# Approximate values from a learned model for known or invented materials

Formula	Space group	Method	Bulk modulus B [GPa]
Hf3TiNb8Sn4	P2/m	ML-DFT (r2SCAN)	145
HoZr2Pb	Cmcm	ML-DFT (r2SCAN)	78
BMo₂Sr	P6₂22, hexagonal	ML-DFT (r2SCAN)	97
B₂MgO₆Pt	R3̄, rhombohedral	ML-r2SCAN+rVV10	170
SrTeO4	C2/c	ML-DFT (r2SCAN)	82
AtTa₂Te₈	I422, tetragonal	ML-r2SCAN+rVV10	27.7
K4Bi3TaO12	R3	ML-DFT (r2SCAN)	67
Al₇O₁₆Sr₆	I4̄3d, cubic	ML-DFT (r2SCAN)	99
Sc11Te4AsP2S3	I4/mmm	ML-DFT (r2SCAN)	82
HfNb₂O₇	Pa3̄, cubic	ML-DFT (r2SCAN)	75
S₃SeZn₄	I4̄2m, tetragonal	ML-DFT (r2SCAN)	75
In₃Ir₄La₂	I4̄3m, cubic	ML-DFT (r2SCAN)	131
AgBi5IrSO10	P-3m1	ML-r2SCAN+rVV10	67
Al₂FeMnNi₄	I4/mmm, tetragonal	ML-DFT (r2SCAN)	174
Rb8Sr8BiV7O32	P1	ML-r2SCAN+U	55
Li₇O₃	P3̄m1, trigonal	ML-DFT (r2SCAN)	62
F₂NiO₂Rb	P2₁/m, monoclinic	ML-r2SCAN+U	33.1
CdErRbSe₃	Cmcm, orthorhombic	ML-r2SCAN+rVV10	28.4
TaNi4Rh	F-43m	ML-DFT (r2SCAN)	255
Mn₄NbZr	C2/m, monoclinic	ML-DFT (r2SCAN)	89
Ag₂Ca₃K	P6/mmm, hexagonal	ML-DFT (r2SCAN)	20.8
Mn2Ir3Se8	Pbam	ML-DFT (r2SCAN)	66
GeInSe	R3̄c, rhombohedral	ML-r2SCAN+rVV10	34.5
CuIrNi₄	C2/m, monoclinic	ML-DFT (r2SCAN)	226